compound & symmetry & system & functional & remark & result \\
\hline
CoTaO4 & C2/c & - & ML-DFT-r2SCAN & - & r2SCAN-BTE orientationally averaged lattice thermal conductivity at 300 K in the isotopically pure limit 11.6 W/(m·K) \\
1L-h-BN/Td-WTe2 & - & - & ML-r2SCAN+rVV10 with HSE06 band edges & this method failed a lab check & n-type barrier height 3.49 eV \\
67.2Ta2O5-27.6GeO2-5.2Bi2O3 glass (mol%) & - & - & ML-r2SCAN+rVV10 & a learned potential made the glass & Young's modulus E 85 GPa \\
amorphous SiO2/HfO2 with an oxide layer of 50% Dy and 50% Ho & - & - & ML-DFT-r2SCAN & a learned potential made the glass; this method failed a lab check; the HfO2 is largely crystalline & gate threshold voltage shift -0.361 V \\
CuAuAl2Te4 & I-42m & - & ML-DFT-HSE06 & - & estimated band gap Eg 1.33 eV \\
amorphous Ga40Te48S12 & - & - & ML-r2SCAN+rVV10 & a learned potential made the glass & Young's modulus E 31.9 GPa \\
Na4TcO5 & P-1 & (001) surface, from the bulk band edges & ML-DFT-r2SCAN & - & ionization energy 2.17 eV \\
Sr2Pt6Y & C2/m & - & ML-DFT-r2SCAN & - & estimated band gap Eg 0.00 eV \\
PdZn2Al2 & I4/mmm & - & ML-DFT-r2SCAN & - & modulus of rigidity 41.1 GPa \\
Cd(0001)/Pt2Si(112) interface & - & - & ML-r2SCAN+rVV10 & this method failed a lab check & separation work 1.87 J m⁻² \\
Co2Mn3Fe7 & P-3m1 & (01-11)-oriented surface & ML-DFT-PBEsol & - & vacuum work function 4.29 eV \\
non-crystalline W67C33 (2.537 g/cm3) & - & - & ML-r2SCAN+rVV10 & a learned potential made the glass & per-atom formation energy 0.46 eV per atom \\
CdGa4Si4S & R3m & Si vacancy & ML-DD-RSH-CAM & further charges may be stable & transition level ε(0/+) measured from the VBM 0.30 eV \\
Hf2MnNi3 & P63/mmc & - & ML-DFT-r2SCAN & - & bare plasma frequency ωpl 2.48 eV \\
film of YB6(111) on MgTe2(110) & - & - & ML-r2SCAN+rVV10 & this method failed a lab check & ideal work of separation (W_sep) 0.73 J m⁻² \\
Si2B2O7 & C2/m & - & ML-DFT-HSE06 & - & electronic dielectric constant 2.85 \\
ordered Ta2.5Nb2.5N4 & I4/mmm & (1 1 0)-oriented surface & ML-DFT-r2SCAN & - & surface energy σ 1.75 J m⁻² \\
Mn3Ta & Pmmm & (1 1 2)-oriented surface & ML-DFT-r2SCAN & - & surface energy σ 2.15 J m⁻² \\
amorphous Zn77Ga14W9 oxide & - & - & ML-r2SCAN+rVV10 & a learned potential made the glass & ρ 5.80 g/cm3 \\
TiTa2W3RuOs2Sn & P4/nmm & - & ML-DFT-HSE06 & - & estimated band gap Eg 0.00 eV \\
LaAu6Zn6 & Immm & - & ML-DFT-r2SCAN & - & estimated band gap Eg 0.00 eV \\
CuAu(101) on YAlO3(001) (orthorhombic perovskite structure) & - & - & ML-r2SCAN+rVV10 with HSE06 band edges & - & n-type barrier height 3.84 eV \\
non-crystalline Ni52W34B14 & - & - & ML-DFT-r2SCAN & a learned potential made the glass & per-atom formation energy 0.09 eV per atom \\
HgBe2Se3 & Fdd2 & Se self-interstitial (Se_i), under the most favorable growth conditions for the defect & ML-r2SCAN with HSE06 band edges & further charges may be stable & formation energy (EF = Eg/2) 2.33 eV \\